Learned estimates of DFT results for known or invented materials:

Calculations on PuRb2Cl4F2 (#155) with ML-r2SCAN+rVV10 shifted to the HSE06 gap yield a long-wavelength refractive index of 1.63.

Calculations on SrFeO5P (#15) with ML-r2SCAN+U shifted to the HSE06 gap yield a long-wavelength refractive index of 1.86.